All values below are estimates from a machine-learned model of what the named method would give, not calculations or measurements. Some random noise has been added.

For the pairwise binding energy for the Ge-on-Ga substitution adjacent to substitutional As on the P site in GaP (F-43m) (remark: all defects neutral), the ML-HSE06 value is 0.4 eV.
The complex binding energy (sum of the two neutral formation energies minus that of the neutral pair) obtained with ML-HSE06 for the Hf_Be substitutional defect paired with Ru substituting for Be at nearest-neighbour distance in wurtzite BeO is 0.93 eV.
We report the ML-HSE06 binding energy for the 1NN complex of Te substituting for O with a single Mo interstitial in anatase TiO2 (remark: all defects neutral) as about 0.69 eV.
ML-HSE06 puts the neutral-pair binding energy for a single Au interstitial paired with interstitial S at nearest-neighbour distance in ZnS at 0.73 eV.
Next is an extra Au atom between lattice sites in the first coordination shell of an interstitial Ti atom in zinc-blende AlAs, where ML-HSE06 puts the pair binding energy (energy of the isolated neutral defects minus that of the neutral pair) at 1.5 eV.
Modelling the Mn_i defect directly beside Pd at a site normally held by Mg in rock-salt MgO with ML-HSE06, one finds that the neutral-state binding energy is about 3.79 eV.
We report the ML-HSE06 defect-pair binding energy (all species neutral, positive for attraction) for the nearest-neighbour configuration of Ge at a site normally held by Ga and an extra Cr atom between lattice sites in zinc-blende GaP as 0.61 eV.
If ML-HSE06 is used for the Bi_Zn substitutional defect next to a single Sc interstitial in ZnSe (remark: all defects neutral), the resulting defect-pair binding energy is 1.6 eV.
For a defect pair in bulk hexagonal BN with the Li interstitial next to one Mo atom in an interstitial position, the complex binding energy (sum of the two neutral formation energies minus that of the neutral pair) expected from ML-HSE06 is 1.7 eV.
Turning to the F_S substitutional defect directly beside interstitial F in ZnS (F-43m), the ML-HSE06 pair dissociation energy (energy needed to split the neutral pair into isolated neutral defects) amounts to about 3.9 eV.
